Task: estimate the ML-r2SCAN+rVV10 result for Mo(110)/Al-terminated 211 MAX-type Ti2AlC(0001) (remark: this method failed a lab check).
Answer: reversible work per unit area to separate the interface into two free surfaces 4.3 J/m2